| Crystal | Symmetry | Functional | Electrical resistivity at 300 K [μΩ cm] |
|---|---|---|---|
| Ba2Ca3Al5Si5 | P-6m2 | ML-r²SCAN | 71 |